Estimated by a model fitted to DFT

Pmmn Cu3Al(001) on Pnma SrCaSi(001)
functional: ML-r2SCAN+rVV10
remark: this method failed a lab check: work of separation
ideal work of separation: 1.97 J m-2

I4/mmm VNi3(001) on Fm-3m CdO(100)
functional: ML-r2SCAN+rVV10
remark: this method failed a lab check: work of separation
ideal work of separation: 3.69 J m-2

Pm-3m ScPd3 (110) on Fd-3m ZnGa2O4 (100)
functional: ML-r2SCAN+rVV10
remark: this method failed a lab check: work of separation
ideal work of separation: 2.96 J m-2

Im-3m Na (100) on R-3m NaInSe2 (10-14)
functional: ML-r2SCAN+rVV10
remark: this method failed a lab check: work of separation
ideal work of separation: 0.69 J m-2

Pm-3m ZrRh3 (110) on Pm-3m BaMoO3 (110)
functional: ML-r2SCAN+rVV10
ideal work of separation: 2.5 J m-2

Pnma LaInO3 (110) on P-3m1 BaMg2P2 (0001)
functional: ML-r2SCAN+rVV10
ideal work of separation: 1.44 J m-2

Mo (110) bonded to B-ended aluminium diboride-structured MgB2 (0001)
functional: ML-r2SCAN+rVV10
remark: this method has passed no lab check, and failed one on pairs that react
ideal work of separation: 6.21 J m-2

P6/mmm YB2 (11-20) on Fm-3m Ag (111)
functional: ML-r2SCAN+rVV10
ideal work of separation: 1.94 J m-2

Pnma Co2Si (001) on Fddd TiSi2 (111)
functional: ML-r2SCAN+rVV10
ideal work of separation: 3.82 J m-2

P63/mmc Hf(0001) on Fm-3m Co2MnGa(100)
functional: ML-r2SCAN+rVV10
ideal work of separation: 5.11 J m-2

P-3m1 TiSe2(0001) on Pnma PtGe(101)
functional: ML-r2SCAN+rVV10
ideal work of separation: 0.82 J m-2

P4/nmm PaAs2 (001) on F-43m AlSb (100)
functional: ML-r2SCAN+rVV10
remark: this method failed a lab check: work of separation
ideal work of separation: 0.81 J m-2

F-43m GaAs(100) on Fd-3m Co3O4(100)
functional: ML-r2SCAN+rVV10
ideal work of separation: 2.36 J m-2

Ca (111) bonded to ilmenite-structured MgTiO3 (10−14)
functional: ML-r2SCAN+rVV10
remark: this method failed a lab check: a work of adhesion's change between two substrates
ideal work of separation: 1.32 J m-2

Fm-3m ThN (100) on Fm-3m KH (110)
functional: ML-r2SCAN+rVV10
remark: this method failed a lab check: work of separation
ideal work of separation: 0.59 J m-2

Pnnm CrB4(100) on F-43m InP(110)
functional: ML-r2SCAN+rVV10
remark: this method failed a lab check: work of separation
ideal work of separation: 2.43 J m-2

Pm-3m RbAu(110) on Cmcm InVO4(010)
functional: ML-r2SCAN+rVV10
ideal work of separation: 0.81 J m-2

Im-3m Fe (100) on Pnma Sb2S3 (100)
functional: ML-r2SCAN+rVV10
remark: this method failed a lab check: work of separation
ideal work of separation: 1.99 J m-2

Fm-3m YB12(110) on Fd-3m TiW(110) [bcc (110)]
functional: ML-r2SCAN+rVV10
ideal work of separation: 5.48 J m-2

Pnma PdGe(011) on Cmcm CrB(010)
functional: ML-r2SCAN+rVV10
ideal work of separation: 2.91 J m-2

P-6m2 WC (10-11) on Pnma Sr2Sn (100)
functional: ML-r2SCAN+rVV10
remark: this method failed a lab check: work of separation
ideal work of separation: 1.65 J m-2

Pm-3m TbHg (110) on P-3m1 NiTe2 (0001)
functional: ML-r2SCAN+rVV10
ideal work of separation: 1.78 J m-2

Cmcm ZrSi (010) on Fd-3m MgIn2S4 (100)
functional: ML-r2SCAN+rVV10
remark: this method failed a lab check: work of separation
ideal work of separation: 1.05 J m-2

C2/c Ta6S (001) on F-43m ZrCoBi (110)
functional: ML-r2SCAN+rVV10
remark: this method failed a lab check: work of separation
ideal work of separation: 3.17 J m-2

Im-3m Nb(110) on I4/mmm Pt2Si(100)
functional: ML-r2SCAN+rVV10
ideal work of separation: 4.18 J m-2

P6/mmm NdGa2 (0001) on Imm2 Cu2GeTe3 (101)
functional: ML-r2SCAN+rVV10
ideal work of separation: 2.28 J m-2

I4/m Ti5Se4 (100) on Ia-3d Gd3Ga5O12 (110)
functional: ML-r2SCAN+rVV10
remark: this method failed a lab check: work of separation
ideal work of separation: 1.33 J m-2

P-3m1 Co2AlSi2 (0001) on Pnnm CuSe2 (010)
functional: ML-r2SCAN+rVV10
ideal work of separation: 1.13 J m-2

R-3m KPrO2 (0001) on Pnma SrV2O6 (001)
functional: ML-r2SCAN+rVV10
ideal work of separation: 0.68 J m-2

Fm-3m ScSb(100) on Fd-3m Ge(110)
functional: ML-r2SCAN+rVV10
remark: this method failed a lab check: work of separation
ideal work of separation: 1.12 J m-2

F-43m BN(110) on Cc Cu2GeSe3(010)
functional: ML-r2SCAN+rVV10
ideal work of separation: 0.3 J m-2

Pt (001) bonded to BaO-ended cubic perovskite-structured BaTiO3 (001)
functional: ML-r2SCAN+rVV10
remark: this method failed a lab check: a work of adhesion's change between two substrates
ideal work of separation: 0.93 J m-2